Estimates for ideal, clean interfaces

TiIr3(110) with a CuAu3(111) overlayer; estimated r²SCAN+rVV10; work of separation W_sep 3.27 J/m^2
CaGa2As2(10-14) with a CaHBr(001) overlayer; estimated r²SCAN+rVV10; work of separation W_sep 0.29 J/m^2
trigonal SiO2(10-11) with a ZnO2H2(001) overlayer; estimated r²SCAN+rVV10; work of separation W_sep 1.96 J/m^2
Fm-3m BaO(100) on Pna21 ZnCl2(010); estimated r²SCAN+rVV10; work of separation W_sep 0.78 J/m^2
Pm-3n Nb3Sn(100) on Fd-3m SrPd2(100); estimated r²SCAN+rVV10; work of separation W_sep 3.34 J/m^2
F-43m BN(110) on Cmcm CaSO4(100); estimated r²SCAN+rVV10; work of separation W_sep 0.48 J/m^2
Hf2Si(001) with a HfRu(110) overlayer; estimated r²SCAN+rVV10; work of separation W_sep 4.01 J/m^2
CaCrO4(101) with a W2B(101) overlayer; estimated r²SCAN+rVV10 (remark: this method failed a lab check: work of separation); work of separation W_sep 2.14 J/m^2
I-42d CuAlSe2(110) on R-3m NaInS2(10-14); estimated r²SCAN+rVV10; work of separation W_sep 0.6 J/m^2
FeNi3(100) with a TiGa3(001) overlayer; estimated r²SCAN+rVV10; work of separation W_sep 4.72 J/m^2
SrCaSi(100) with a Ti5Si4(001) overlayer; estimated r²SCAN+rVV10 (remark: this method failed a lab check: work of separation); work of separation W_sep 1.81 J/m^2
P63mc Ru7B3(11-20) on Pnma Ir2Si(010); estimated r²SCAN+rVV10; work of separation W_sep 4.55 J/m^2
Ba3SnO(100) with a Cr5B3(001) overlayer; estimated r²SCAN+rVV10; work of separation W_sep 2.26 J/m^2
Cu2CdSiTe4(001) with a NaF(100) overlayer; estimated r²SCAN+rVV10; work of separation W_sep 0.31 J/m^2
Si(100) with a Zn(10-10) overlayer; estimated r²SCAN+rVV10 (remark: this method failed a lab check: work of separation); work of separation W_sep 1.54 J/m^2
Im-3m Mo(110) on P63/mmc Tc(10-11); estimated r²SCAN+rVV10; work of separation W_sep 5.64 J/m^2
Y2MoO6(100) with a CaZrO3(010) overlayer; estimated r²SCAN+rVV10; work of separation W_sep 1.61 J/m^2
YNiSb(100) with a Tc(10-10) overlayer; estimated r²SCAN+rVV10 (remark: this method failed a lab check: work of separation); work of separation W_sep 2.79 J/m^2
ZnO(11-20) with a ZnAl2Se4(100) overlayer; estimated r²SCAN+rVV10; work of separation W_sep 0.45 J/m^2
Fd-3m TiW(110) [bcc (110)] on Fm-3m LaSe(100); estimated r²SCAN+rVV10; work of separation W_sep 1.96 J/m^2
Sb2Te3(0001) with a PdAs2(111) overlayer; estimated r²SCAN+rVV10 (remark: this method failed a lab check: work of separation); work of separation W_sep 0.86 J/m^2
Au(100) with a Ta2Se3(10-1) overlayer; estimated r²SCAN+rVV10; work of separation W_sep 0.91 J/m^2
Ni(111) on In2O3(01−12) (corundum structure); estimated r²SCAN+rVV10 (remark: this method failed a lab check: a work of adhesion's change between two substrates); work of separation W_sep 2.13 J/m^2
AlP(100) with a LaPb3(100) overlayer; estimated r²SCAN+rVV10 (remark: this method failed a lab check: work of separation); work of separation W_sep 1.48 J/m^2